## hexagonal Zn₂Ti₃O₈ (P6₃mc)
ML-r2SCAN+U and HSE06 results
largest ωLO among the polar modes: 775 1/cm

## monoclinic Ba₃Si₄P₆ (P2₁/m)
ML-r²SCAN results
largest ωLO among the polar modes: 525 1/cm

## monoclinic LiNp₂OsO₆ (P2₁/c)
ML-r2SCAN and HSE06 results
largest ωLO among the polar modes: 664 1/cm

## trigonal HgAuF₆ (P3m1)
ML-r²SCAN results
largest ωLO among the polar modes: 589 1/cm

## tetragonal Sr₂Ca₂OSe₂F₂ (I4/mmm)
ML-r2SCAN and HSE06 results
largest ωLO among the polar modes: 518 1/cm

## LiAlCr4S8 (F-43m)
ML-r2SCAN and PBEsol+U results
largest ωLO among the polar modes: 443 1/cm

## monoclinic AgCu₂F₆ (P2₁/c)
ML-r2SCAN and HSE06 results
largest ωLO among the polar modes: 546 1/cm

## monoclinic C₁₄H₁₂CuN₄O₄ (P2₁/c)
ML-r2SCAN+rVV10 and r2SCAN results
largest ωLO among the polar modes: 3448 1/cm

## tetragonal Cd₃BeS₄ (I-42m)
ML-r²SCAN results
largest ωLO among the polar modes: 518 1/cm

## cubic Ra₂V₂O₇ (Fd-3m)
ML-r2SCAN and HSE06 results
largest ωLO among the polar modes: 814 1/cm

## tetragonal samarium niobate (SmNbO₄) (I4₁/a)
ML-r²SCAN results
largest ωLO among the polar modes: 838 1/cm

## AgZnBSe3 (Pc)
ML-r2SCAN+rVV10 and r2SCAN results
largest ωLO among the polar modes: 654 1/cm

## orthorhombic Sr₃AlS₄Cl (Pnma)
ML-r2SCAN and r2SCAN+rVV10 results
largest ωLO among the polar modes: 525 1/cm

## ZrGe2Cl8 (C2/m)
ML-r2SCAN+rVV10 and r2SCAN results
largest ωLO among the polar modes: 356 1/cm

## monoclinic Ho₂CuB₄O₁₀ (P2₁/c)
ML-r2SCAN+U and HSE06 results
largest ωLO among the polar modes: 1270 1/cm

## orthorhombic BaCu(SeO₃)₂ (Pmn2₁)
ML-r2SCAN and HSE06 results
largest ωLO among the polar modes: 856 1/cm

## AgHgVO4 (Pnma)
ML-r2SCAN and HSE06 results
largest ωLO among the polar modes: 918 1/cm

## monoclinic silicon monoselenide (SiSe) (Cm)
ML-r2SCAN+rVV10 and r2SCAN results
largest ωLO among the polar modes: 527 1/cm

## orthorhombic Ba₃Sn₃Ge₃N₄O₉ (Fdd2)
ML-r²SCAN results
largest ωLO among the polar modes: 901 1/cm

## cubic potassium thioantimonite (K₃SbS₃) (P2₁3)
ML-r2SCAN and r2SCAN+rVV10 results
largest ωLO among the polar modes: 346 1/cm

## orthorhombic PbZnO₂ (Pna2₁)
ML-r²SCAN results
largest ωLO among the polar modes: 623 1/cm

## cubic gadolinium orthogallate (GdGaO₃) (Pm-3m)
ML-r²SCAN results
largest ωLO among the polar modes: 709 1/cm

## monoclinic AgGeAsSe₃ (Cc)
ML-r2SCAN+rVV10 and r2SCAN results
largest ωLO among the polar modes: 262 1/cm

## double perovskite Sr₂YMoO₆
ML-r2SCAN+U and HSE06 results
largest ωLO among the polar modes: 738 1/cm

## cubic Rb₂PoCl₆ (Fm-3m)
ML-r2SCAN and r2SCAN+rVV10 results
largest ωLO among the polar modes: 288 1/cm

## hexagonal Sr₆AlN₅ (P6₃/mcm)
ML-r²SCAN results
largest ωLO among the polar modes: 766 1/cm

## CsTa3O6(SeO3)2 (P-3m1)
ML-r²SCAN results
largest ωLO among the polar modes: 983 1/cm

## CAg3Cl3Te (P21/c)
ML-r2SCAN+rVV10 and r2SCAN results
largest ωLO among the polar modes: 1168 1/cm

## hexagonal ordered Ba₁.₅Ca₁.₅LaTe₃P (P6₃/mmc)
ML-r²SCAN results
largest ωLO among the polar modes: 293 1/cm

## RbIO4 (I41/a)
ML-r²SCAN results
largest ωLO among the polar modes: 855 1/cm

## Hf7SiO16 (P-4m2)
ML-r²SCAN results
largest ωLO among the polar modes: 891 1/cm

## triclinic FrK₂RuRh₂O₆ (P-1)
ML-r²SCAN results
largest ωLO among the polar modes: 665 1/cm